InAs/Al0.25Ga0.75As0.625Sb0.375 heterojunction, coherently strained to (110)-oriented GaSb; ML-HSE06 + SOC (remark: this method failed a lab check); VBM of InAs relative to Al0.25Ga0.75As0.625Sb0.375: -0.33 eV
monoclinic Cu1 La1 S2 (P21/c), nitrogen-on-sulfur substitution (N_S), in the growth that favours it most; ML-r²SCAN with HSE06 band edges (remark: further charges may be stable); defect formation energy E^f for a mid-gap Fermi level: 2.68 eV